Surrogate-model predictions

fcc Cu(100) on scheelite-type SrZnF₄(001) | surrogate r2SCAN+rVV10 (remark: this method failed a lab check: work of separation) | W_sep 0.55 J m-2
Im-3m W(110) on Fd-3m ZnCr2O4(100) | surrogate r2SCAN+rVV10 (remark: this method failed a lab check: work of separation) | W_sep 2.81 J m-2
Im-3m Fe(100) on P-3m1 La2O3(0001) | surrogate r2SCAN+rVV10 (remark: this method failed a lab check: work of separation) | W_sep 1.21 J m-2
SiC(110) (F-43m) on cubic GaSb(110) | surrogate r2SCAN+rVV10 | W_sep 1.84 J m-2
rhombohedral Ni₃S₂(01-12) on hexagonal HfB₂(0001) | surrogate r2SCAN+rVV10 | W_sep 4.21 J m-2
P63mc ZnO(11-20) on R-3c Fe2O3(01-12) | surrogate r2SCAN+rVV10 | W_sep 2.46 J m-2
hexagonal Co(0001) on fcc Au(110) | surrogate r2SCAN+rVV10 | W_sep 2.82 J m-2
orthorhombic AuSn₄(110) on rhombohedral TlErS₂(0001) | surrogate r2SCAN+rVV10 (remark: this method failed a lab check: work of separation) | W_sep 0.42 J m-2
orthorhombic MgTi₂O₅(110) on β-TeO₃(01-12) | surrogate r2SCAN+rVV10 | W_sep 1.98 J m-2
trigonal BaSb₂O₆(11-20) on P-AuBr(001) | surrogate r2SCAN+rVV10 | W_sep 0.21 J m-2
trigonal MgBr₂(0001) on tetragonal CuGaSe₂(110) | surrogate r2SCAN+rVV10 | W_sep 0.16 J m-2
cubic LaMg(110) on rhombohedral Ni₃C(10-14) | surrogate r2SCAN+rVV10 | W_sep 3.42 J m-2
cubic Nb₃Pt(111) on cubic SrO(100) | surrogate r2SCAN+rVV10 (remark: this method failed a lab check: work of separation) | W_sep 1.84 J m-2
bcc Mo(111) on zinc-blende BeTe(110) | surrogate r2SCAN+rVV10 (remark: this method failed a lab check: work of separation) | W_sep 2.29 J m-2
Fm-3m RbBr(100) on I4/mmm Sr2TiO4(001) | surrogate r2SCAN+rVV10 | W_sep 0.33 J m-2
rhombohedral Ni₃Se₂(10-11) on L-Mg₂NF(001) | surrogate r2SCAN+rVV10 (remark: this method failed a lab check: work of separation) | W_sep 1.29 J m-2